Approximate values from a learned model for known or invented materials.

Q: What does ML-r²SCAN+rVV10 with HSE06 band edges give for a rhombohedral RbTmS2(10-11)/cubic InP(100) stack, lattice match 2 (remark: 4f levels left out)?
A: The hole barrier from RbTmS2 into InP is -1.21 eV.

Q: What does ML-DFT-r2SCAN give for HfSiO4 with an Al3Hf overlayer, with 2 interfacial O atoms per nm² (remark: a learned potential made the glass)?
A: The unrelaxed interfacial separation energy per unit area is 1.57 J m⁻².

Q: What does ML-r²SCAN+rVV10 with HSE06 band edges give for a missing Hg atom in HgK2GeTe2Se2 in C2, No. 5 (remark: further charges may be stable)?
A: The acceptor ionization energy (-1/0) is 0.52 eV.

Q: What does ML-DFT-HSE06 give for FeNi2Mo6Pt2Rh in Immm?
A: The predicted band gap Eg is 0.00 eV.